At the ML-HSE06 + spin-orbit coupling level, In0.125Ga0.875N/ZnO on GaN(10−10) (remark: this method failed a lab check) shows a CBM of ZnO relative to In₀.₁₂₅Ga₀.₈₇₅N of 0.0 eV.